ML-r²SCAN gives Zr2SnC (zirconium tin carbide) in P63/mmc, No. 194 a resistivity at 300 K of 16.6 μΩ cm.
ML-r2SCAN+rVV10 predicts that a (102)-oriented surface of ReTc3P12 in Pnma, No. 62 has a surface energy of 1.84 J/m².
ML-r²SCAN predicts that the interface between V3Pt and ZnSe(001) has an interface energy of 1.21 J/m².
ML-HSE predicts that LaEuO4 in P-1, No. 2 has an electronic permittivity of 4.17.
ML-r2SCAN+rVV10 predicts that the (011) surface of Pb6O4(BO3)(NO3) in Pmmn (from the bulk band edges) has an ionization potential of 5.70 eV.
ML-r2SCAN with HSE06 band edges predicts that a Eu_Cu center in CuAlCr4S8 in P1, No. 1 (remark: further charges may be stable) has a transition level above valence band (+1/0) of 1.68 eV.
ML-r²SCAN predicts that a dilute Co solute in Cu in Fm-3m has a heat of solution from its element of 0.53 eV.
ML-r2SCAN+rVV10 with HSE06 band edges predicts that the hexagonal MoS2(0001)/YAlO3(001) heterojunction has a valence offset (film less substrate) of 1.77 eV.
ML-r2SCAN+rVV10 with HSE06 band edges gives ML WS2 in contact with Ir(110) (remark: this method failed a lab check) an electron barrier of 0.94 eV.
ML-r2SCAN with HSE06 band edges predicts that the interface between PtGa2 and In2AsP(001) (remark: this method failed a lab check) has an electron barrier of 0.07 eV.
ML-r2SCAN+rVV10 gives ML HfS2 in contact with NbC(100) a unrelaxed work of separation of 0.94 J/m².
ML-r2SCAN with hybrid band edges predicts that a film of amorphous Hf0.8Ge0.2O2 on ML MoTe2 (remark: a learned potential made the glass; this method failed a lab check) has an electron barrier of 1.47 eV.